Values estimated by a neural network for known or invented materials (not first-principles results)

When CuGeF6 (space group C2/m) is calculated with ML-r2SCAN+rVV10 shifted to the HSE06 gap, the double refraction for 589 nm light is 0.038. When Rb2LiAgSe2 (space group Ibam) is calculated with ML-HSE06, the estimated E$_g$ (with SOC) is 2.25 eV. We ran ML-r2SCAN on SrTiVAu$_2$ (space group Pmmm) and found that its reflectivity at 450 nm is 47.4 %. When K$_2$YbCuCl$_6$ (space group Fm$\bar{3}$m) is calculated with ML-r2SCAN+rVV10, the real part ε$_1$ of the complex permittivity for 633 nm light is 1.8.